ML-r²SCAN gives Ni9InGa2 (P4/mmm) an interband ε2 (5 eV) of 7.8.
ML-r²SCAN gives Ba32Ga21Ag3Ge16 (P4/mmm) an interband ε2 (5 eV) of 5.5.
ML-r²SCAN predicts that Sc5NbC4 (C2/m) has an interband ε2 (5 eV) of 8.0.
ML-r²SCAN predicts that HoPtBr (P-62m) has an interband ε2 (5 eV) of 5.7.
ML-r²SCAN predicts that YRhZn11 (C2/m) has an interband ε2 (5 eV) of 6.7.
ML-r²SCAN predicts that NbMo3Ga2C2 (P3m1) has an interband ε2 (5 eV) of 12.
ML-r²SCAN predicts that Mg2CoTiN4 (P2/m) has an interband ε2 (5 eV) of 5.8.
ML-r²SCAN gives Hf2BiP (P63/mmc) an interband ε2 (5 eV) of 10.
ML-r²SCAN gives Ba4Si2Mg (I4/mmm) an interband ε2 (5 eV) of 4.0.
ML-r²SCAN gives AlSi2Ru2Au5 (Cmmm) an interband ε2 (5 eV) of 9.
ML-r²SCAN predicts that BaPd2Ta2Al (Cmcm) has an interband ε2 (5 eV) of 7.1.
ML-r²SCAN gives Si5Pt3O (P63/mcm) an interband ε2 (5 eV) of 9.